Estimates from a network trained on simulations for known or invented materials (not calculations):

formula  symmetry  method  me* [m0]
LuScS3  R3c  ML-r2SCAN+rVV10  1.54